Read every value below as a machine-learned estimate of what the stated method would give, not as a calculation or measurement. Some random noise has been added.

With surrogate HSE06, the stepwise interstitial binding energy for Cl at an interstitial site attached to a vacancy decorated with two Si on adjacent substitutional sites in Ge (Fd-3m) (remark: all defects neutral) is 3.4 eV.
For reference, the surrogate HSE06 neutral-pair binding energy (positive when the pair is more stable than its separate neutral parts) for one Nb atom in an interstitial position and a substitutional La atom side by side in silicon is 2.6 eV.
For the nearest-neighbour configuration of an extra Li atom between lattice sites and Zn on a host lattice site in silicon, the surrogate HSE06 binding energy (cost of moving the two defects far apart, all species neutral) is 1.71 eV.
With the surrogate HSE06 functional, the pair binding energy (neutral charge states, negative if unbound) for a complex of one Ag atom in place of a host Ge atom and substitutional Zn on the Si site at nearest-neighbour separation in SiGe, ordered as zinc blende (the real alloy is random) works out to 0.9 eV.
In this work, the interstitial detachment energy (cost of moving the added interstitial far from the cluster, all species neutral) for a vacancy with two Sn on neighbouring lattice sites in silicon with the Mn interstitial attached at the surrogate HSE06 level is 2.5 eV.
Surrogate HSE06 | interstitial F held at the dopant-decorated vacancy Ge3V in Si (Fd-3m) | capture energy (drop in energy on adding one neutral interstitial to the neutral cluster) | 2.7 eV
With exchange and correlation described by surrogate HSE06, the capture energy (drop in energy on adding one neutral interstitial to the neutral cluster) for the Cu interstitial attached to a vacancy whose nearest neighbours include two Be in Ge (Fd-3m) is about 2.7 eV.
